# Approximate values from a learned model for possibly hypothetical materials (not calculations)

| Formula | Symmetry | Functional | Result |
|---|---|---|---|
| YScPd4Zn2 | R-3m, #166 | ML-r²SCAN | plasma frequency 5.37 eV |
| Ti2AlC | R-3m, #166 | ML-r²SCAN | plasma frequency 3.84 eV |
| Sr2Pd6Sb3 | Pm, #6 | ML-r²SCAN | plasma frequency 2.64 eV |
| La17Zn24In7Ir28Au2 | C2/m | ML-r²SCAN | plasma frequency 2.31 eV |
| Ga3Ge2As2 | I41/amd, #141 | ML-r²SCAN | plasma frequency 3.08 eV |
| Ta6Ti4Fe3Sn | Cm, #8 | ML-r²SCAN | plasma frequency 1.98 eV |
| Sr5As2 | C2/c | ML-r²SCAN+rVV10 | plasma frequency 0.82 eV |
| GaGe2Sb | Pmma | ML-r²SCAN+rVV10 | plasma frequency 1.64 eV |
| BaLaBiSbIr2 | P2, #3 | ML-r²SCAN | plasma frequency 2.51 eV |
| Zr4Nb3Ru | P1, #1 | ML-r²SCAN | plasma frequency 3.63 eV |
| Y3Mn4Ge4 | Immm, #71 | ML-r²SCAN, from the Fermi surface | mean plasma frequency 1.64 eV |
| SrPt3 | Fm-3m, #225 | ML-r²SCAN | plasma frequency 4.41 eV |
| Ac5Si | C2/m, #12 | ML-r²SCAN | plasma frequency 2.57 eV |
| V2MoTeO8 | I4122, #98 | ML-r²SCAN | plasma frequency 1.32 eV |
| La2NbPtO | P4/mmm | ML-r²SCAN | plasma frequency 3.97 eV |
| Eu2(SiO4)(CO3) | P-1 | ML-r²SCAN | plasma frequency 0.27 eV |
| Y4AgIn | Cmmm, #65 | ML-r²SCAN | plasma frequency 2.53 eV |
| La2Pd4InP3 | P-4m2, #115 | ML-r²SCAN | plasma frequency 3.74 eV |
| SrPdSn2 | R-3m, #166 | ML-r²SCAN | plasma frequency 4.41 eV |
| La7Mn4Ga7Pt | R-3m | ML-r²SCAN | plasma frequency 1.70 eV |
| TiTaGeRu | P21, #4 | ML-r²SCAN | plasma frequency 2.68 eV |
| NbNi6Al | P4/mmm, #123 | ML-r²SCAN | plasma frequency 2.17 eV |
| FeNi12Zn3 | P4/mmm, #123 | ML-r²SCAN | plasma frequency 4.84 eV |
| Co5Ni2Ga | Cmm2, #35 | ML-r²SCAN | plasma frequency 5.15 eV |